a-Al2O3 covered by BiCa by ML-r2SCAN meta-GGA (remark: a learned potential made the glass; this method failed a lab check) → EWF 3.48 eV
a-ZrO2 covered by largely disordered AlPd, with 4.5 interfacial O atoms per nm² by ML-r2SCAN meta-GGA (remark: a learned potential made the glass; this method failed a lab check) → EWF 3.92 eV
a-ZrO2 covered by Y3Nb, with 2 interfacial O atoms per nm² by ML-r2SCAN meta-GGA (remark: a learned potential made the glass; this method failed a lab check) → EWF 3.52 eV
a-ZrO2 covered by IrV, with 4.5 interfacial O atoms per nm² by ML-r2SCAN meta-GGA (remark: a learned potential made the glass; this method failed a lab check) → EWF 4.54 eV
a-ZrO2 covered by largely disordered LuZn by ML-r2SCAN meta-GGA (remark: a learned potential made the glass; this method failed a lab check) → EWF 3.54 eV
a-HfO2 covered by TiSi by ML-r2SCAN meta-GGA (remark: a learned potential made the glass; this method failed a lab check) → EWF 3.72 eV
a-Al2O3 covered by crystalline Nb3ScN4 by ML-r2SCAN meta-GGA (remark: a learned potential made the glass; this method failed a lab check) → EWF 3.52 eV
a-Al2O3 covered by V3Ag by ML-r2SCAN meta-GGA (remark: a learned potential made the glass; this method failed a lab check) → EWF 3.89 eV
a-ZrO2 covered by HfSc by ML-r2SCAN meta-GGA (remark: a learned potential made the glass; this method failed a lab check) → EWF 3.63 eV
a-SiO2 covered by crystalline Ta3AlN4 by ML-r2SCAN meta-GGA (remark: a learned potential made the glass; this method failed a lab check) → EWF 4.06 eV
a-SiO2 covered by Ta3Pt by ML-r2SCAN meta-GGA (remark: a learned potential made the glass; this method failed a lab check) → EWF 4.15 eV
a-ZrO2 covered by In3Ru by ML-r2SCAN meta-GGA (remark: a learned potential made the glass; this method failed a lab check) → EWF 3.97 eV
a-HfSiO4 covered by Co3Nb by ML-r2SCAN meta-GGA (remark: a learned potential made the glass; this method failed a lab check) → EWF 4.30 eV
SrV on amorphous Al2O3 by ML-r2SCAN meta-GGA (remark: a learned potential made the glass; this method failed a lab check) → EWF 3.26 eV
TlNb on amorphous Al2O3 with 7 O/nm² between them by ML-r2SCAN meta-GGA (remark: a learned potential made the glass; this method failed a lab check) → EWF 4.87 eV
Pt3Sb on amorphous HfO2 by ML-r2SCAN meta-GGA (remark: a learned potential made the glass; this method failed a lab check) → EWF 4.88 eV
AlSr on amorphous SiO2 by ML-r2SCAN meta-GGA (remark: a learned potential made the glass; this method failed a lab check) → EWF 2.87 eV
Nb3Be on amorphous Al2O3 by ML-r2SCAN meta-GGA (remark: a learned potential made the glass; this method failed a lab check) → EWF 3.89 eV
a-HfO2 covered by crystalline PtWC2 by ML-r2SCAN meta-GGA (remark: a learned potential made the glass; this method failed a lab check) → EWF 4.48 eV
a-HfO2 covered by crystalline WBaN2, with 7 interfacial O atoms per nm² by ML-r2SCAN meta-GGA (remark: a learned potential made the glass; this method failed a lab check) → EWF 3.88 eV
a-HfO2 covered by Ni3Ta by ML-r2SCAN meta-GGA (remark: a learned potential made the glass; this method failed a lab check) → EWF 4.10 eV
CdW on amorphous HfO2 by ML-r2SCAN meta-GGA (remark: a learned potential made the glass; this method failed a lab check) → EWF 3.81 eV
a-ZrO2 covered by crystalline Zr3TaC4, with 4.5 interfacial O atoms per nm² by ML-r2SCAN meta-GGA (remark: a learned potential made the glass; this method failed a lab check) → EWF 3.53 eV
a-ZrO2 covered by crystalline Sc3MoN4 by ML-r2SCAN meta-GGA (remark: a learned potential made the glass; this method failed a lab check) → EWF 3.62 eV